- monoclinic NiNa$_2$H$_4$ (Pc): ML-DFT (r2SCAN) m$_h$* along c 4 m0
- monoclinic AlGaSe$_3$ (C2): ML-r2SCAN+rVV10 m$_h$* along c 1.2 m0
- hexagonal Ca$_3$Fe$_3$B$_5$O$_{15}$ (P6$_3$mc): ML-DFT (r2SCAN) m$_h$* along c 6 m0
- orthorhombic NiSrF$_4$ (Fddd): ML-DFT (r2SCAN) m$_h$* along c 12 m0